Approximate values from a learned model for real and hypothetical materials (not simulated directly).

When LiMg4Cd4 in P-3m1, no. 164 is calculated with ML-DFT-r2SCAN, the shear modulus is 20.4 GPa.

When Mn2AlCoAg2 in R-3m, no. 166 is calculated with ML-DFT-r2SCAN, the shear modulus is 48.3 GPa.

When Ti3MoNi in Cmcm, no. 63 is calculated with ML-DFT-r2SCAN, the shear modulus is 69 GPa.

We ran ML-DFT-r2SCAN on RhSnF7 in Imma, no. 74 and found that its shear modulus is 20.0 GPa.

We ran ML-DFT-r2SCAN on Al2SiGeP12 in Fmmm and found that its shear modulus is 50 GPa.

We ran ML-DFT-r2SCAN on BaSrAlSbO6 in F-43m, no. 216 and found that its shear modulus is 114 GPa.

We ran ML-DFT-r2SCAN on Ca9La3Mg8Ag4 in P4/mmm and found that its shear modulus is 15.6 GPa.

We ran ML-DFT-r2SCAN on CuPd4 in I4/mmm, no. 139 and found that its shear modulus is 53 GPa.

When Ti3V3As6Pd in P3m1, no. 156 is calculated with ML-DFT-r2SCAN, the shear modulus is 65 GPa.

When NaLiSnF6 in P2 is calculated with ML-r2SCAN+rVV10, the shear modulus is 21.3 GPa.

When Ca3CuFe2O6 in C2/m, no. 12 is calculated with ML-DFT-r2SCAN, the shear modulus is 64 GPa.

We ran ML-DFT-r2SCAN on Ti9Ga2Au in P4/mmm, no. 123 and found that its shear modulus is 65 GPa.

When IrPt8 in I4/mmm is calculated with ML-DFT-r2SCAN, the shear modulus is 76 GPa.

We ran ML-DFT-r2SCAN on Y4PdGe8 in Pmm2, no. 25 and found that its shear modulus is 48.0 GPa.

We ran ML-r2SCAN+rVV10 on Cs2GaBTe5 in P-1 and found that its shear modulus is 6.6 GPa.

We ran ML-DFT-r2SCAN on CaSc2GaZrN5 in P3m1 and found that its shear modulus is 121 GPa.